Estimates, from a fitted model

Columns: ML-estimated formation enthalpy per atom [eV/atom]; ML-estimated highest phonon frequency [cm⁻¹]
monoclinic Sr3O4 (space group #14), -2.72 590
MnAg2O3, -1.01 630
Mg2Mo, 0.09 330
Al2SnZnO6, -2.66 780
HfRu2, -0.40 290
CoPd3Au5, -0.05 190
Rb2NaLaBr6, -2.12 190
Ba4Nb2GaP7, -1.05 430
Yb2Sc, -0.04 170
Y4Ge6As23, -0.42 280
TiI0.0666N1.0434O0.1, -1.76 720
SiNi2S4, -0.63 530
OTa4, -0.82 460
Li9.852Pt6.568Si4, -0.72 540
BaCs4O4, -1.58 560
Bi2WO5, -1.66 860
MnCl3, -1.28 370
HfFe3Br4Cl6, -1.29 350
CoBr3, -0.59 280
K2Tl3Cl5, -1.51 140
Br12GaMn3Sb, -0.98 290
Li13Al4, -0.11 400
Rb7CaZr3F21, -3.68 570
NiCuO2, -1.05 600